Estimated by a model fitted to DFT

crystal, space group, case, theory, remark, result
monoclinic HfO2, P21/c, Li on Hf's site next to Re on Hf's site, surrogate HSE06, -, complex binding energy (energy released on pairing) for EF = Ev + Eg/2 1.43 eV
zincblende SiGe, -, "Ag-B pair (Ag_Si–B_Ge), long-range-ordered alloy", surrogate HSE06, -, complex binding energy (energy released on pairing) for Ag_Si (q = 0) + B_Ge (q = -1) -> (Ag_Si–B_Ge) (q = -1) 0.25 eV
yttrium sesquioxide, No. 206, "interstitial Nb (Nbᵢ) diffusion, bixbyite, q=+3", ML-predicted HSE06, -, migration barrier 2.13 eV
rutile SnO2, P42/mnm, Cd on Sn's site next to a vacancy of Sn, surrogate HSE06, -, complex binding energy (energy released on pairing) for Cd_Sn (q = -1) + V_Sn (q = 0) -> (Cd_Sn–V_Sn) (q = -1) 1.56 eV
trisilicon tetranitride, No. 176, "interstitial Y (Yᵢ) diffusion, β-phase, q=+3", ML-predicted HSE06, -, migration barrier 0.28 eV
zinc monosulfide, No. 216, "interstitial Si (Siᵢ) diffusion, zinc-blende, q=0", ML-r2SCAN, -, migration barrier 0.81 eV
α-aluminum(III) oxide, -, Be-La pair (Be_Al–La_Al), ML-predicted HSE06, shallow levels aren't counted, (+/0) thermodynamic transition level above the valence band edge 1.2 eV
diamond cubic Si, Fd-3m, S on Si's site next to interstitial Cr, ML-predicted HSE06, -, complex binding energy (energy released on pairing) for neutral pair from neutral constituents 1.4 eV
ZrO2, P42/nmc, "Ge migration by the interstitial mechanism, tetragonal, charge +4", ML-r2SCAN, -, migration barrier 2.26 eV
iridium, No. 225, "vacancy-assisted diffusion of substitutional Au on Ir sites, fcc", surrogate r2SCAN, -, migration barrier 2.48 eV
BeO, P63mc, "C migration by the interstitial mechanism, wurtzite, charge 0", ML-r2SCAN, -, migration barrier 1.77 eV
zinc telluride, No. 216, "interstitial C (Cᵢ) diffusion, zinc-blende, q=-2", surrogate r2SCAN, -, migration barrier 0.77 eV
zirconium(IV) silicate, No. 141, "interstitial Al (Alᵢ) diffusion, zircon-type, q=+1", surrogate r2SCAN, -, migration barrier 1.38 eV
hafnium(IV) silicate, No. 141, "interstitial Fe (Feᵢ) diffusion, zircon-type, q=+2", ML-estimated HSE06, -, migration barrier 0.67 eV
alpha-quartz silicon(IV) oxide, No. 154, Be-H pair (Be_Si–Hᵢ), ML-HSE06, shallow levels aren't counted, (0/−) thermodynamic transition level above the valence band edge 1.57 eV
calcium difluoride, No. 225, "interstitial Hf (Hfᵢ) diffusion, fluorite-type, q=+4", estimated HSE06, -, migration barrier 3.06 eV